| compound | symmetry | functional | static dielectric constant |
|---|---|---|---|
| ZnCrO4 | P2/c | ML-r²SCAN, with HSE06's ε∞ | 19.6 |
| Ra2Sr2As2Se | I4/mmm | ML-r²SCAN and r²SCAN+rVV10 | 29.7 |
| La2ZnZrO6 | R-3 | ML-r2SCAN | 38.7 |
| CoMnSi2O6 | C2/c | ML-r²SCAN+U, with HSE06's ε∞ | 7.9 |
| HScZr3Mn4O16 | P1 | ML-r²SCANh | 18.4 |
| Co2Nb2O7 | C2/m | ML-PBEsol+U | 15.1 |
| MnSc2TiO6 | R3 | ML-r²SCAN+U and HSE06 | 21.0 |
| ZnLaCrTiO6 | Pc | ML-r²SCAN, with HSE06's ε∞ | 29.6 |
| Pb2MnPoO6 | R3m | ML-HSE06 | 47.6 |
| Nd2Pt2S7 | Fd-3m | ML-r2SCAN | 17.3 |
| PtCrZrO6 | P42nm | ML-PBEsol+U | 36.9 |
| Si3GeSe6O2 | P2_1/c | ML-r²SCAN and r²SCAN+rVV10 | 5.74 |